Crystal & Space group & System & Theory & Remark & Result \\
\hline
TbKO2 & P6_3/m & O monovacancy, optimal growth conditions for forming the defect & ML-r²SCAN+rVV10 with HSE06 band edges & further charges may be stable & defect formation energy E^f for a mid-gap Fermi level 0.6 eV \\
Mo6MgCaS8 & P-1 & Al incorporated on the Mg sublattice & ML-r²SCAN with HSE06 band edges & further charges may be stable & (0/-) defect level above the top of the valence band 1.7 eV \\
BaSi6 on Si(001), with segregated P & - & - & ML-r²SCAN with HSE06 band edges & this method failed a lab check & electron Schottky barrier 0.5 eV \\
non-crystalline Hf0.51Ti0.27Sc0.11W0.11O2.06 & - & - & ML-r²SCAN+rVV10 & a learned potential made the glass & modulus of elasticity 122 GPa \\
W5Si3/Si(100), with interfacial In & - & - & ML-DFT (r2SCAN) & - & areal energy density of the interface 1.5 J m-2 \\
non-crystalline Te0.38Sn0.27Ge0.25Si0.1 & - & - & ML-r²SCAN+rVV10 & a learned potential made the glass & density ρ 5.5 g cm⁻³ \\
non-crystalline Si0.88Y0.12Ox & - & - & ML-DFT (r2SCAN) & a learned potential made the glass & energy of formation -3.0 eV/atom \\
SbSr deposited on a-ZrO2 & - & - & ML-DFT (r2SCAN) & a learned potential made the glass & work per unit area to separate the interface without relaxation 1.9 J m-2 \\
Ti3Y4BaO13 & P6_3 & - & ML-DFT (r2SCAN) & - & m_e* 7 mₑ \\
GeSe2 & I-42d & N incorporated on the Ge sublattice, optimal growth conditions for forming the defect & ML-r²SCAN+rVV10 with HSE06 band edges & further charges may be stable & defect formation energy E^f for a mid-gap Fermi level 3.3 eV \\
Ni4La3Ca3 & Amm2 & - & ML-DFT (r2SCAN) & - & E_form -0.1 eV/atom \\
PtCaO3 & Pnma & - & ML-r²SCAN+U and HSE06 & - & low-frequency dielectric constant 14 \\
In0.4375Al0.3125Ga0.25Sb/GaSb on Al0.6875Ga0.3125Sb(001) & - & - & ML-HSE06+SOC & this method failed a lab check & valence band discontinuity ΔE_v (positive if higher in the first layer) 0.0 eV \\
Ir2NiF8 (30-1) surface & C2/m & from the bulk band edges & ML-r²SCAN+U & - & valence band maximum below the vacuum level 7.0 eV \\
ErPt3/AlP(001) & - & - & ML-DFT (r2SCAN) & - & areal energy density of the interface 0.4 J m-2 \\
RuHfLa2O6 & P2_1/c & - & ML-DFT (r2SCAN) & - & bulk elastic modulus 181 GPa \\
Ni2Sc2Ge3 & Cmcm & - & ML-DFT (r2SCAN) & - & E_form -0.7 eV/atom \\
RhGe on Si(111) & - & - & ML-r²SCAN with HSE06 band edges & this method failed a lab check & electron Schottky barrier 0.6 eV \\
Pt2RhPd3 (20-1) surface & C2/m & - & ML-DFT (r2SCAN) & - & surface energy per unit area 1.9 J m-2 \\
SnAl2Se (112) surface & P-4m2 & - & ML-DFT (r2SCAN) & - & valence band maximum below the vacuum level 4.9 eV \\
SrCa2O3 & P-3m1 & La on Sr's site, in the growth that favours it most & ML-r²SCAN with HSE06 band edges & further charges may be stable & defect formation energy E^f for a mid-gap Fermi level -1.5 eV \\
Sn5Pd4Sb (01-1) surface & P-1 & - & ML-DFT (r2SCAN) & - & surface energy per unit area 0.8 J m-2 \\
KOH (110) surface & Cmc2_1 & - & ML-DFT (r2SCAN) & - & surface energy per unit area 0.2 J m-2 \\
NiMg4YLa5Ca2 (001) surface & Cmcm & - & ML-DFT (r2SCAN) & - & E_vac − E_F 2.9 eV \\